Rough figures, taken from calculations and perturbed at random

approximate HSE06 run on m-HfO2, La in place of one Hf atom paired with a Mg atom occupying a Hf site (remark: the host may rearrange around La_Hf–Mg_Hf(0); the host may rearrange around La_Hf–Mg_Hf(-1)) finished: ε(0/-1) above the valence band maximum = 0.41 eV